Compound & Space group & Functional & Bulk modulus [GPa] \\
\hline
As1 Cd2 Ge2 P3 & C2 & ML-r2SCAN+rVV10 & 73 \\
ScSb2O4Br & P21/c & ML-r2SCAN & 52 \\